Estimates, from a fitted model

Columns: ML-estimated lattice parameter a [ångströms]; ML-estimated shear modulus [GPa]; ML-estimated melting point [K]; ML-estimated highest phonon frequency [cm-1]; ML-estimated thermal expansion coefficient [10⁻⁶/K]
P-421m TmAgSe2 | 6.72 26 1400 190 13
hexagonal V0.6818Nb0.2272B2 (P6/mmm) | 3.122 230 3000 930 6.8
cubic Mn0.75Co2.25GaC0.92 (Pm-3m) | 3.930 90 1300 670 11
tetragonal K2Zn3P4Si (I4/mmm) | 4.595 28 1400 440 18
cubic LaCo2 (Fd-3m) | 7.30 27 1300 230 11
cubic YRh3Ru (Pm-3m) | 4.037 73 1800 260 9
P-6 NaHoH0.24F3.76 | 7.66 34 1100 680 20
Pm-3n Nb3Ru | 5.038 90 2200 300 6.6
hexagonal Y0.8Dy0.2 (P63/mmc) | 4.007 24 1600 150 10
cubic ScCoCrFePd (Pm-3m) | 3.987 54 1300 300 13
tetragonal EuSi2IrSb4 (P4/mmm) | 6.52 34 1300 340 11
hexagonal HoRuSn (P-62m) | 7.58 56 1800 230 11
rhombohedral K3Na3Ta8P5S35 (R32) | 10.26 12 1000 610 18
pyrochlore La2Ir2O7 | 10.45 69 1900 640 8
tetragonal Ba5Nd7.99La0.01Mn4O21 (I4/m) | 8.83 56 2000 630 12
trigonal Al3Au (P-3c1) | 6.215 44 1100 330 16
tetragonal Zr0.02Hf0.98O2 (P42/nmc) | 4.074 90 2700 700 10
tetragonal Ba3Ho2S5I2 (I4/mmm) | 4.755 22 1700 320 15
tetragonal MnCdC4S4N4 (I-4) | 10.95 8 620 2000 16
cubic Nb0.9H0.1N (Fm-3m) | 5.393 160 2600 710 7.3
I4/mmm Y2SbO2 | 3.826 34 1900 550 15
hexagonal Mg2P7Ni12 (P-6) | 9.05 62 1400 430 13
hexagonal HoAl2.14Co2.86 (P6/mmm) | 5.428 79 1700 390 11
cubic Ir2MnSn (Fm-3m) | 6.32 71 1800 210 9
cubic AlPd2Pb (Fm-3m) | 6.75 21 1200 230 18
tetragonal Mn2PdFe (P4/mmm) | 3.278 61 1500 250 14
tetragonal BiICl8 (P41) | 10.19 6.0 450 370 32
tetragonal Lu2Fe14Ga0.2B0.8 (P42/mnm) | 8.68 66 1600 430 11
cubic MnCo0.08Fe1.92Si (Fm-3m) | 5.728 120 1700 360 10
tetragonal RbCuTeO (P4/nmm) | 4.915 12 890 530 25
P63cm DyBiO3 | 7.80 43 1700 620 10
cubic Cs3BiTe3 (P213) | 12.26 5.9 950 150 30